Sr3Tm3ZnSb7O21 (space group Cc) by ML-r2SCAN -> constant-volume specific heat (Cv, 298 K) 0.346 J/g·K
BS (space group R-3m) by ML-r²SCAN+rVV10 -> widest phononic band gap 177 1/cm
CaMnPtGa5 (space group Imm2, #44) by ML-r2SCAN -> interband contribution to ε_2 at 1 eV 39.3
ThVSbP (space group P63mc) by ML-r2SCAN -> single-crystal elastic constant C33 157 GPa